compound & space group & case & method & result \\
\hline
Ba3NbCd3F17 & C2/m & - & ML-r2SCAN & hole mass 10 m_e \\
orthorhombic Ta$_{2}$Ba$_{5}$O$_{10}$ & Cmc2$_{1}$ & - & ML-r2SCAN & hole mass 13 m_e \\
monoclinic Ga$_{2}$GeS$_{6}$ & C2/c & - & ML-r2SCAN+rVV10 & hole mass 2.0 m_e \\
orthorhombic ZnSrCaP$_{2}$ & Cmc2$_{1}$ & - & ML-r2SCAN+rVV10 & hole mass 0.5 m_e \\
MgMn4Sn3F16 & P-1 & - & ML-r2SCAN+U & hole mass 7 m_e \\
monoclinic Zn$_{2}$CdCs$_{2}$S$_{4}$ & C2/m & - & ML-r2SCAN+rVV10 & hole mass 1.3 m_e \\
monoclinic GaRbTe$_{2}$ & C2/c & - & ML-r2SCAN+rVV10 & hole mass 1.0 m_e \\
orthorhombic RaK$_{3}$CsBr$_{6}$ & Pmn2$_{1}$ & - & ML-r2SCAN+rVV10 & hole mass 5 m_e \\
cubic PdFrF$_{3}$ & Pm$\bar{3}$m & - & ML-r2SCAN & hole mass 1.2 m_e \\
tetragonal Al$_{2}$SrTe$_{4}$ & P4/nbm & carriers: holes & ML-HSE06 with spin-orbit coupling where it matters, averaged at 300 K, over all directions & mean hole mass in HSE06 0.6 mₑ \\
tetragonal Sn$_{2}$Sr$_{3}$ & P4$_{3}$2$_{1}$2 & - & ML-r2SCAN & hole mass 1.4 m_e \\
tetragonal Ba$_{4}$RbSb$_{3}$O & I4/mcm & - & ML-r2SCAN & hole mass 1.1 m_e \\